Estimated by a model fitted to DFT

## P4/mcc TaTe4(110) on Pnma LaGaO3(001)
ML-r²SCAN+rVV10 results
remark: this method failed a lab check: work of separation
work of separation (WoS): 0.3 J/m2

## Fe(100)/NbAs(001)
ML-r²SCAN+rVV10 results
work of separation (WoS): 4.2 J/m2